# Approximate values from a learned model for materials that may not exist (not simulated directly)

With ML-r2SCAN meta-GGA, we obtain for intermetallic Sc2Cu3Au in P4mm, No. 99 a density of states at the Fermi energy of 0.350 per eV per atom. With ML-r2SCAN meta-GGA, we obtain for AuY6Te3S2 in C2/m, No. 12 a density of states at the Fermi energy of 0.344 per eV per atom. Calculations on TiSiZn in P4/nmm, No. 129 with ML-r2SCAN+rVV10 yield a density of states at the Fermi energy of 0.394 per eV per atom. With ML-r2SCAN meta-GGA, we obtain for BaCaFe3 in P42/mmc a density of states at the Fermi energy of 0.73 per eV per atom. Calculations on Mg10ZnIn12Si (magnesium zinc indium silicide) in Imm2, No. 44 with ML-r2SCAN meta-GGA yield a density of states at the Fermi energy of 0.372 per eV per atom. Calculations on NiGe2P3 in Imm2, No. 44 with ML-r2SCAN meta-GGA yield a density of states at the Fermi energy of 0.239 per eV per atom. Calculations on Sc3S4 in Fd-3m with ML-r2SCAN meta-GGA yield a density of states at the Fermi energy of 0.367 per eV per atom. With ML-r2SCAN meta-GGA, we obtain for Rh3V2Al3Mg4Sr3 in P3m1, No. 156 a density of states at the Fermi energy of 0.488 per eV per atom.